Calculated results with some random noise added

h-boron nitride, Be substitutional on B adjacent to a B vacancy defect | approximate HSE06 (remark: Be_B–v_B(0) can rearrange into a lower defect; Be_B–v_B(0) has rearranged away from the named sites; Be_B–v_B can rearrange into a lower defect; v_B can rearrange into a lower defect) | Eb for p-type limit, EF = Ev (positive means attraction) 2.12 eV
aluminum arsenide, Si substitutional on Al adjacent to an Al vacancy defect | approximate HSE06 (remark: Si_Al–v_Al can rearrange into a lower defect; v_Al can rearrange into a lower defect) | Eb for Si_Al• + Vac_Al′′ → (Si_Al–Vac_Al)′ (positive means attraction) 0.65 eV
cubic Sc2O3 (space group Ia-3), F on O's site next to a vacancy of O | approximate HSE06 | Eb for F_O• + Vac_O× → (F_O–Vac_O)• (positive means attraction) 0.27 eV
dicopper oxide (space group #224), N substitutional on O adjacent to a H interstitial defect | approximate HSE06 | Eb for N_O′ + Hᵢ• → (N_O–Hᵢ)× (positive means attraction) 1.91 eV
2H-tungsten disulphide, Cl substitutional on S adjacent to a Cl substitutional on S | approximate HSE06 | Eb for Cl_S× + Cl_S× + e⁻ → (Cl_S–Cl_S)′ (positive means attraction) 0.3 eV
monoclinic ZrO2 (space group P21/c), Ga on Zr's site next to Ge on Zr's site | approximate HSE06 | Eb for n-type limit, EF = Ec (positive means attraction) -0.17 eV
4H-silicon carbide, As substitutional on Si adjacent to a Ti substitutional on Si | approximate HSE06 | Eb for As_Si• + Ti_Si× → (As_Si–Ti_Si)• (positive means attraction) -0.19 eV
gallium(III) nitride, B substitutional on Ga adjacent to a Fe substitutional on Ga | approximate HSE06 | Eb for B_Ga× + Fe_Ga× → (B_Ga–Fe_Ga)× (positive means attraction) 0.68 eV
silicon, substitutional B adjacent to substitutional In | approximate HSE06 | Eb for B_Si′ + In_Si′ → (B_Si–In_Si)′′ (positive means attraction) 0.03 eV
alpha-quartz silicon dioxide, Zr substitutional on Si adjacent to a H interstitial defect | approximate HSE06 | Eb for neutral defects (positive means attraction) 0.33 eV
monoclinic HfO2 (space group P21/c), W on Hf's site next to interstitial H | approximate HSE06 | Eb for W_Hf× + Hᵢ′ → (W_Hf–Hᵢ)′ (positive means attraction) -0.09 eV
bixbyite In2O3 (space group Ia-3), Si on In's site next to a vacancy of In | approximate HSE06 (remark: the host may rearrange around Si_In–v_In(+1)) | Eb for EF = Ev + Eg/2 (positive means attraction) 1.5 eV